Properties predicted by machine learning for real and hypothetical materials (not simulated directly):

AsMg3Ni [P21/m] by ML-r²SCAN -> least unscreened plasma energy over polarisations 2.51 eV
Ba2Au4Zn2Ga [I4/mmm] by ML-r²SCAN -> least unscreened plasma energy over polarisations 4.54 eV
Cu3Ir5 [Pbam] by ML-r²SCAN -> least unscreened plasma energy over polarisations 3.39 eV
LaBi3 [Pm-3m] by ML-r²SCAN+rVV10 -> least unscreened plasma energy over polarisations 6.34 eV
Zn6Ni2Cu [Cmmm] by ML-r²SCAN -> least unscreened plasma energy over polarisations 6.19 eV
SnIn2ZnBa [I4mm] by ML-r²SCAN -> least unscreened plasma energy over polarisations 2.15 eV
Pt5GaZnY10 [P-4m2] by ML-r²SCAN -> least unscreened plasma energy over polarisations 1.73 eV
AuNi2Sr [P63/mmc] by ML-r²SCAN -> least unscreened plasma energy over polarisations 2.17 eV
CaSc12MnCo7SiN2 [P4mm] by ML-r²SCAN -> least unscreened plasma energy over polarisations 1.03 eV
Zn8Ni3Ba3 [Immm] by ML-r²SCAN -> least unscreened plasma energy over polarisations 2.45 eV
Hf5Zr15Si12 [Cm] by ML-r²SCAN -> least unscreened plasma energy over polarisations 1.85 eV
TiInIrPt [Pmmm] by ML-r²SCAN -> least unscreened plasma energy over polarisations 3.25 eV
La2SiBi2Mo6Rh [P4/mmm] by ML-r²SCAN+rVV10 -> least unscreened plasma energy over polarisations 1.69 eV
FeV2B2 [P4/mbm] by ML-r²SCAN -> least unscreened plasma energy over polarisations 3.15 eV
AlTiCu4 [C2/m] by ML-r²SCAN -> least unscreened plasma energy over polarisations 2.96 eV
Ba16Sn4Bi10As3Pd3 [Pc] by ML-r²SCAN+rVV10 -> least unscreened plasma energy over polarisations 0.37 eV
Ba3Al3V8Sn4Rh6 [P3m1] by ML-r²SCAN -> least unscreened plasma energy over polarisations 0.51 eV
Ta2PtAl3 [R-3m] by ML-r²SCAN -> least unscreened plasma energy over polarisations 3.30 eV
Fe6ZrHf5 [Immm] by ML-r²SCAN -> least unscreened plasma energy over polarisations 3.36 eV
GaZn2Ti2 [P4/mbm] by ML-r²SCAN -> least unscreened plasma energy over polarisations 2.30 eV
Au2AgPd2 [Cmmm] by ML-r²SCAN -> least unscreened plasma energy over polarisations 5.63 eV
Al3Y2Si2 [Pbam] by ML-r²SCAN -> least unscreened plasma energy over polarisations 3.24 eV
Sr2Fe3B5 [C2] by ML-r²SCAN -> least unscreened plasma energy over polarisations 1.03 eV
Al2FeW [P4/mmm] by ML-r²SCAN -> least unscreened plasma energy over polarisations 3.25 eV
Ru5MnHf4 [P4/mmm] by ML-r²SCAN -> least unscreened plasma energy over polarisations 3.23 eV
Al2CoTa [P4/mmm] by ML-r²SCAN -> least unscreened plasma energy over polarisations 3.70 eV
Ni3Al2 [R-3m] by ML-r²SCAN -> least unscreened plasma energy over polarisations 4.30 eV
Sn11Fe11Hf10 [Immm] by ML-r²SCAN -> least unscreened plasma energy over polarisations 1.49 eV
Rh5MgAs [P4/mmm] by ML-r²SCAN -> least unscreened plasma energy over polarisations 4.60 eV
Ga4Au4Ba [P42/nmc] by ML-r²SCAN -> least unscreened plasma energy over polarisations 3.92 eV
SnSi3 [Cmmm] by ML-r²SCAN -> least unscreened plasma energy over polarisations 1.99 eV
Zn4AuRh3Y2 [P-4m2] by ML-r²SCAN -> least unscreened plasma energy over polarisations 3.70 eV